{"compound": "La9Y6Ti10Zn3Sn2", "space_group": "Fddd", "system": "(112) face", "method": "ML-r2SCAN", "work function [eV]": 3.1}
{"compound": "Sr3GeO(100) with a Cu(110) overlayer", "method": "ML-r2SCAN+rVV10 with HSE06 band edges", "remark": "this method failed a lab check", "electron barrier [eV]": 0.7}
{"compound": "Si(110)/BaSnO3(110) stack", "method": "ML-r2SCAN+rVV10 with HSE06 band edges", "valence offset (film less substrate) [eV]": 2.8}
{"compound": "Zr4Ir2In5", "space_group": "P2/m", "method": "ML-r2SCAN", "bulk modulus [GPa]": 107}
{"compound": "Fe2VSn", "space_group": "Fm-3m", "method": "ML-r2SCAN", "plasma frequency [eV]": 3.5}
{"compound": "Sc7Zn2H2C3", "space_group": "Ccce", "method": "ML-HSE06", "predicted band gap [eV]": 0.0}
{"compound": "non-crystalline Si16As32Te20Se32", "method": "ML-r2SCAN+D3", "remark": "a learned potential made the glass", "formation energy [eV/atom]": -0.1}
{"compound": "Ti3MnPd2O6", "space_group": "P-42m", "method": "ML-HSE06", "predicted band gap [eV]": 0.0}
{"compound": "Ag2PdPtS4", "space_group": "Pbam", "method": "ML-r2SCAN+rVV10", "mean lattice thermal conductivity with one isotope of each element at 300 K by the Boltzmann equation in r2SCAN [W/(m K)]": 7}
{"compound": "non-crystalline Si0.56La0.24Al0.2O1.004N0.517", "method": "ML-r2SCAN+rVV10", "remark": "a learned potential made the glass", "formation energy [eV/atom]": -2.6}
{"compound": "AlGe3N5", "space_group": "P63/mmc", "system": "temperature: 300", "method": "ML-r2SCAN", "mean lattice thermal conductivity with one isotope of each element at 300 K by the Boltzmann equation in r2SCAN [W/(m K)]": 61}
{"compound": "Ge with an a-P0.9B0.1S2.4 overlayer", "method": "ML-r2SCAN with hybrid band edges", "remark": "a learned potential made the glass; this method failed a lab check", "electron barrier [eV]": 2.5}
{"compound": "non-crystalline (TeO2)0.77(TiO2)0.23", "method": "ML-r2SCAN with HSE06's shift", "remark": "a learned potential made the glass; this method failed a lab check", "predicted Tauc gap [eV]": 3.5}
{"compound": "In0.375Ga0.625As/In0.625Al0.375As0.625P0.375 heterojunction, (001) orientation, at the in-plane lattice constant of GaAs", "method": "ML-HSE06 + spin-orbit coupling", "remark": "this method failed a lab check", "electron barrier from the first layer into the second [eV]": 0.4}
{"compound": "ordered Na0.6Rb0.4I", "space_group": "R-3m", "method": "ML-r2SCAN+rVV10", "electron effective mass [electron masses]": 0.3}
{"compound": "non-crystalline (In2O3)0.299(SnO2)0.299(SrO)0.221(SiO2)0.182", "method": "ML-r2SCAN+rVV10", "remark": "a learned potential made the glass", "formation energy [eV/atom]": -2.2}